Neural-network predictions for possibly hypothetical materials.

crystal & symmetry & case & functional & result \\
\hline
La$_3$MgV$_3$Sn$_2$Sb$_3$Pd$_3$ & P4/nmm, no. 129 & - & ML-DFT (r2SCAN) & wavelength (dip in reflectance) 527 nm \\
Zn$_8$Ru$_2$Al & C2/m, no. 12 & - & ML-DFT (r2SCAN) & resistivity times mean free path along worst axis 27 ×10⁻¹⁶ Ω m² \\
CaRu$_2$Si$_2$ & I4/mmm, no. 139 & - & ML-DFT (r2SCAN) & permittivity at 633 nm (ε1) 3 \\
Rb$_6$MgO$_4$ & P6$_3$mc, no. 186 & - & ML-r²SCAN+rVV10 & volume 21 Å³/atom \\
K2W2O7 & P-1 & - & ML-r²SCAN shifted to the HSE06 gap & birefringence at long wavelengths 0.08 \\
Ti$_6$Zn$_3$Br$_3$F$_{40}$ & R3m, no. 160 & - & ML-r²SCAN+rVV10 & absorption of a small sphere in water (700 to 1350 nm) 1.7 μm²/μm³ \\
K2PoCl6 & Fm-3m & (311) surface, from the bulk band edges & ML-hybrid DFT (HSE06) & electron affinity 3.6 eV \\
KSnS2 & R-3m & - & ML-r²SCAN+rVV10 & transverse sound speed 2.5 km/s \\
Y$_3$MnGa$_{12}$ & P4/mmm, no. 123 & - & ML-DFT (r2SCAN) & interband ε2 (3 eV) 14 \\
SrMo6N8 & R-3 & - & ML-DFT (r2SCAN) & lowest plasma frequency 1.1 eV \\
V3Ag4Rh2 & P-62m & - & ML-DFT (r2SCAN) & interband ε2 (0.5 eV) 95 \\
CuB10H23C16 & C2/c & - & ML-r²SCAN + spin-orbit coupling & valence spin splitting 0.0 meV \\
KNiB$_4$ & Pbam, no. 55 & - & ML-DFT (r2SCAN) & resistivity times mean free path 36 ×10⁻¹⁶ Ω m² \\
La$_4$Al$_7$B$_3$Ir$_{25}$ & P$\bar{4}$2m, no. 111 & - & ML-DFT (r2SCAN) & mean interband ε2 from 800 to 2500 nm 45 \\
Zr2ScAgBi2Ir2O12 & Pm & - & ML-DFT (r2SCAN) & Debye temperature of the mean phonon frequency 612 K \\
TiTcO4 & P2/c & - & ML-r²SCAN+U & gap slope with pressure -6 meV/GPa \\